Calculated results with some random noise added

[approximate DFT-HSE06] HfO₂ [Pca2₁, #29], complex formed by a substitutional Ta impurity at the Hf site and a substitutional Al impurity at the Hf site: transition level above valence band (-1/-2) = 5.37 eV